Surrogate-model predictions

With ML-r2SCAN+rVV10, we obtain for Nb₄O₅(201)/trigonal La₂O₃(0001) (remark: this method failed a lab check: work of separation) a W_sep of 1.54 J/m².

With ML-r2SCAN+rVV10, we obtain for SrCO₃(001)/K₃Sb(0001) a W_sep of 0.72 J/m².

With ML-r2SCAN+rVV10, we obtain for Ti(101̄1)/Pt₃Te₄(0001) a W_sep of 2.42 J/m².

Calculations on ZrSi(001)/Nb₆C₅(021) with ML-r2SCAN+rVV10 yield a W_sep of 3.23 J/m².

Calculations on P-3m1 Sc2C(01-11) on P-3m1 Sm2O2Se(01-11) with ML-r2SCAN+rVV10 (remark: this method failed a lab check: work of separation) yield a W_sep of 2.22 J/m².

Calculations on I4/mmm Gd2BiO2(001) on Fd-3m YPt2(100) with ML-r2SCAN+rVV10 yield a W_sep of 2.93 J/m².

Calculations on Hf₃Si₂(111)/RbAlF₄(100) with ML-r2SCAN+rVV10 (remark: this method failed a lab check: work of separation) yield a W_sep of 0.95 J/m².

Calculations on P6/mmm HfB2(10-11) on Fm-3m Na2S(111) with ML-r2SCAN+rVV10 (remark: this method failed a lab check: work of separation) yield a W_sep of 0.6 J/m².